Estimates from a network trained on simulations for real and hypothetical materials (not first-principles results).

When Hg in Ni at 600 K is calculated with ML-DFT (r2SCAN), the Gibbs free energy of grain boundary segregation is -0.80 eV.
We ran ML-DFT (r2SCAN) on copper containing dissolved oxygen at 650 kelvin and found that its Gibbs free energy of grain boundary segregation is -0.83 eV.
When Br in Cu at 650 K is calculated with ML-DFT (r2SCAN), the Gibbs free energy of grain boundary segregation is -1.13 eV.
When molybdenum containing dissolved manganese at 550 kelvin is calculated with ML-DFT (r2SCAN), the Gibbs free energy of grain boundary segregation is -0.40 eV.
We ran ML-DFT (r2SCAN) on tungsten containing dissolved germanium at 600 kelvin and found that its Gibbs free energy of grain boundary segregation is -1.51 eV.
When Cl in Al at 600 K is calculated with ML-DFT (r2SCAN), the Gibbs free energy of grain boundary segregation is -1.41 eV.
When aluminum containing dissolved thallium at 550 kelvin is calculated with ML-DFT (r2SCAN), the Gibbs free energy of grain boundary segregation is -0.76 eV.
When Os in Ni at 650 K is calculated with ML-DFT (r2SCAN), the Gibbs free energy of grain boundary segregation is -0.15 eV.